Formula, Space group, Method, Remark, Result
monoclinic Ca₈Co₅Pd₃Pt₅ intermetallic, C2/m, ML-DFT-r2SCAN, -, plasma frequency ω_p 2.49 eV
P21/c Pb2O3(100) on Fm-3m MgO(100), -, ML-r²SCAN+rVV10, this method failed a lab check, work of separation (WoS) 0.53 J/m2